ML-r²SCAN with HSE06 band edges predicts that a Rh substitutional on S in AlTlGeS₃ [P2₁/m, monoclinic] (at the allowed chemical potentials that minimize its formation energy) (remark: further charges may be stable) has a formation energy with Fermi level in mid gap of 1.9 eV.

ML-r²SCAN gives Pt₂AgCl₃ [P3̄m1, trigonal] an electronic permittivity of 7.6.

ML-r²SCAN+rVV10 with HSE06 band edges gives the ZnPtF₆ (011̄2) (R3̄)/CdSe (100) (F4̄3m) heterojunction a valence offset (film less substrate) of -3.0 eV.

ML-r²SCAN gives W₂Ba₅B₅ [P4/nmm, tetragonal] a bulk modulus of 26 GPa.

ML-r²SCAN gives CaSnO2 [P21/c] (at 300 K) an isotopically pure lattice thermal conductivity of 5 W/(m K).

ML-G0W0 with spin-orbit coupling predicts that garnet-type In₂Ca₃Si₃O₁₂ has an estimated band gap of 6.6 eV.

ML-r²SCAN on a learned potential's paths predicts that N migration by the vacancy mechanism in HfLa3N4 [Pm-3m] (path: the easiest) has a migration barrier of 2.2 eV.

an ML model of a dielectric-dependent hybrid+SOC predicts that the interface of β-(AlₓGa₁₋ₓ)₂O₃ (x = 0.125) with β-Al₀.₂₅In₀.₅Ga₁.₂₅O₃, pseudomorphic on β-Al₀.₂₅Ga₁.₇₅O₃(2̄01) (remark: this method failed a lab check) has an electron barrier from the first layer into the second of -0.3 eV.

ML-r²SCAN predicts that a dilute Zr solute in Ru [P63/mmc] has a heat of solution from its element of -0.3 eV.

ML-r²SCAN+rVV10 predicts that the (010) ThS₂ surface [Pbcn, orthorhombic] has an ionization potential of 6.2 eV.

ML-r²SCAN+rVV10 predicts that C14H20CaO2 [Fdd2] has an estimated band gap of 4.1 eV.

ML-r²SCAN gives Ag₇Cu₇Li₆P₈ [R3m, rhombohedral] a formation energy of -0.3 eV per atom.